All values below are estimates from a machine-learned model of what the named method would give, not calculations or measurements. Some random noise has been added.

For the relaxed separation work (lower of the values for leaving the impurity on the film or on the substrate) of Ag(001)/tungsten carbide-structured TaN(10-10) with S at 3.2 atoms per nm² between film and substrate (remark: this method has passed no lab check, and failed one on pairs that react), ML-r2SCAN+rVV10 yields 1.1 J/m^2.
We report the ML-r²SCAN bulk-to-interface transfer energy (dopant energy at the best interface site minus that in the semiconductor) for Mg on the Si sublattice at an interface site in the TiGe2 (C54)/Si(111) stack (remark: an idealized interface) as about -2.36 eV.
In the case of the interface between Rh(001) and SnO2(110) containing an amount of C equivalent to 0.85 ML (remark: not checked against measurements), the relaxed separation work (lower of the values for leaving the impurity on the film or on the substrate) from ML-r²SCAN is about 0.88 J/m^2.
For the Ag interstitial attached to the vacancy-dopant cluster In2V in diamond-cubic germanium (Fd3̄m), the neutral-interstitial binding energy at the ML-HSE06 level of theory is 2.8 eV.
The ML-r2SCAN+rVV10 value of the work of separation for TiAl(101) on PtCoO2(01-12) with H impurities at 1.2e15 cm⁻² trapped beneath the film (remark: this method has passed no lab check, and failed one on pairs that react) is 2.2 J/m^2.
For the NiAl(110)/VSi2(11-21) interface after the addition of 7.6 atoms of S per square nanometre (remark: this method has passed no lab check, and failed one on pairs that react), ML-r2SCAN+rVV10 gives the relaxed film-substrate work of separation as about 0.9 J/m^2.
With exchange and correlation described by ML-r²SCAN, the work of separation for KBr(001) coated with Tl(0001), with 13.3 atoms of P per square nanometre at the boundary (remark: not checked against measurements) is 0.13 J/m^2.
For a system consisting of one Bi atom in place of a host Si atom placed at the PdH-on-Si(111) interface (remark: an idealized interface), the ML-r²SCAN solute segregation energy (energy with the dopant at its preferred interface site less that with it in the semiconductor) is -0.9 eV.
Applied to the Fe(110)-on-MgSiN2(100) interface carrying C at 4.7 atoms per nm² (remark: not checked against measurements), ML-r²SCAN gives the work of adhesion (energy per area to part the interface into relaxed surfaces, leaving the impurity where the energy is lower) as 2.1 J/m^2.
The ML-r2SCAN+rVV10 data give the relaxed work of adhesion for an interface holding B at 2.8 atoms per nm² between Mg(0001) and V-terminated V3Si(001) (remark: this method has passed no lab check, and failed one on pairs that react) as 2.4 J/m^2.
